Properties predicted by machine learning for possibly hypothetical materials (not simulated directly)

Task: estimate the ML-r²SCAN on a learned potential's paths result for vacancy-mediated Ti self-diffusion in yttrium titanium tantalate (YTiTaO₆) (P-31c, No. 163) (ion charge: 1, path: the easiest).
Answer: migration barrier 2.6 eV

Task: estimate the ML-r²SCAN on a learned potential's paths result for O migration by the interstitial mechanism in Hf8Zr2GaO8 (P4/m) (path: the easiest).
Answer: migration barrier 1.7 eV

Task: estimate the ML-HSE06 on a learned potential's paths result for vacancy-mediated In self-diffusion in InS₃Sc (P6₃/mmc, No. 194) (ion charge: 3, path: the easiest).
Answer: migration barrier 1.2 eV

Q: What does ML-r²SCAN on a learned potential's paths give for migration of the Lu interstitial in LuZn₃ (Pnma, No. 62) (path: the easiest)?
A: The migration barrier is 0.7 eV.

Q: What does ML-HSE06 on a learned potential's paths give for vacancy-mediated Sr self-diffusion in O₄SrV₂ (P2₁/c, No. 14) (ion charge: 2, path: the easiest)?
A: The migration barrier is 1.2 eV.

Task: estimate the ML-HSE06 on a learned potential's paths result for O migration by the vacancy mechanism in Mg2Ge3O8 (R-3m) (charge: 2, path: the easiest).
Answer: migration barrier 1.1 eV

Q: What does ML-r²SCAN on a learned potential's paths give for Se migration by the vacancy mechanism in Mn(SeO4)2 (C2/m) (charge: 1, path: the easiest)?
A: The migration barrier is 1.5 eV.

Task: estimate the ML-r²SCAN+rVV10 on a learned potential's paths result for Al migration by the interstitial mechanism in Al4PAs3 (P-43m) (charge: 3, path: the easiest).
Answer: migration barrier 1.2 eV

Task: estimate the ML-r²SCAN on a learned potential's paths result for Ca migration by the vacancy mechanism in CaBi2O6 (P-31m) (charge: 2, path: the easiest).
Answer: migration barrier 2.4 eV

Q: What does ML-HSE06 on a learned potential's paths give for migration of the Mg interstitial in MgRu₂Te₅ (Pmn2₁, No. 31) (path: the easiest)?
A: The migration barrier is 0.6 eV.

Task: estimate the ML-r²SCAN on a learned potential's paths result for migration of the La interstitial in La₄MoSb₂Sn₂Zn₁₀ (Cmm2, No. 35) (path: the easiest).
Answer: migration barrier 0.9 eV

Task: estimate the ML-r²SCAN+rVV10 on a learned potential's paths result for Hg migration by the vacancy mechanism in Hg3CaTe4 (P-43m) (charge: 2, path: the easiest).
Answer: migration barrier 0.7 eV

Task: estimate the ML-r²SCAN on a learned potential's paths result for vacancy-mediated Hf self-diffusion in CCr₂Hf (P6₃/mmc, No. 194) (path: the easiest).
Answer: migration barrier 2.3 eV

Task: estimate the ML-HSE06 on a learned potential's paths result for Li migration by the interstitial mechanism in LiMnGaF6 (P321) (charge: 1, path: the easiest).
Answer: migration barrier 0.4 eV

Q: What does ML-r²SCAN on a learned potential's paths give for vacancy-mediated W self-diffusion in OW₂ (P-31m, No. 162) (path: the easiest)?
A: The migration barrier is 2.3 eV.

Task: estimate the ML-r²SCAN on a learned potential's paths result for migration of the O interstitial in C₂H₆KN₄O₄P (Fdd2, No. 43) (path: the easiest).
Answer: migration barrier 0.6 eV

Q: What does ML-HSE06 on a learned potential's paths give for vacancy-mediated O self-diffusion in MnO₃V (Pnma, No. 62) (ion charge: -2, path: the easiest)?
A: The migration barrier is 0.5 eV.

Q: What does ML-HSE06 on a learned potential's paths give for vacancy-mediated O self-diffusion in BaCoLaO₆Ru (P2₁, No. 4) (ion charge: -2, path: the easiest)?
A: The migration barrier is 0.8 eV.

Task: estimate the ML-r²SCAN on a learned potential's paths result for O migration by the vacancy mechanism in Hg2Nb5O9 (Cmcm) (path: the easiest).
Answer: migration barrier 1.2 eV

Task: estimate the ML-HSE06 on a learned potential's paths result for vacancy-mediated O self-diffusion in FeMnNb₄O₁₂ (P2₁, No. 4) (ion charge: -2, path: the easiest).
Answer: migration barrier 0.9 eV

Task: estimate the ML-r²SCAN on a learned potential's paths result for vacancy-mediated Sr self-diffusion in CaHfO₆SnSr (F-43m, No. 216) (ion charge: 2, path: the easiest).
Answer: migration barrier 3.6 eV

Task: estimate the ML-r²SCAN on a learned potential's paths result for migration of the Cu interstitial in copper monotelluride (CuTe) (P6₃/mmc, No. 194) (path: the easiest).
Answer: migration barrier 0.2 eV

Q: What does ML-r²SCAN+rVV10 on a learned potential's paths give for Ga migration by the interstitial mechanism in Ga8SbAs7 (F-43m) (path: the easiest)?
A: The migration barrier is 0.7 eV.

Task: estimate the ML-r²SCAN on a learned potential's paths result for migration of the Mg interstitial in ordered MgTe₀.₈₇₅S₀.₁₂₅ (F-43m, No. 216) (ion charge: 2, path: the easiest).
Answer: migration barrier 0.8 eV

Task: estimate the ML-HSE06 on a learned potential's paths result for Be migration by the interstitial mechanism in Zn2BeO3 (Imm2) (charge: 2, path: the easiest).
Answer: migration barrier 1.0 eV

Q: What does ML-r²SCAN+rVV10 on a learned potential's paths give for Zn migration by the vacancy mechanism in ZnTe3 (Cmcm) (path: the easiest)?
A: The migration barrier is 0.9 eV.

Task: estimate the ML-HSE06 on a learned potential's paths result for vacancy-mediated H self-diffusion in tetrafluorophosphorane (PHF₄) (Pbcm, No. 57) (ion charge: 2, path: the easiest).
Answer: migration barrier 0.5 eV

Task: estimate the ML-r²SCAN on a learned potential's paths result for vacancy-mediated Mn self-diffusion in InMnSi (P-1, No. 2) (path: the easiest).
Answer: migration barrier 1.4 eV

Q: What does ML-r²SCAN on a learned potential's paths give for vacancy-mediated Pd self-diffusion in Pd₂RhTe₄ (C2/m, No. 12) (path: the easiest)?
A: The migration barrier is 1.1 eV.

Q: What does ML-HSE06 on a learned potential's paths give for migration of the Se interstitial in ordered Cd₀.₂₅Zn₀.₇₅Se (P-43m, No. 215) (path: the easiest)?
A: The migration barrier is 0.4 eV.

Q: What does ML-r²SCAN on a learned potential's paths give for vacancy-mediated S self-diffusion in S₆SnTa₂ (C2/c, No. 15) (ion charge: -2, path: the easiest)?
A: The migration barrier is 1.0 eV.

Q: What does ML-HSE06 on a learned potential's paths give for vacancy-mediated Ba self-diffusion in barium titanate (BaTiO₃) (R3m, No. 160) (ion charge: 2, path: the easiest)?
A: The migration barrier is 4.3 eV.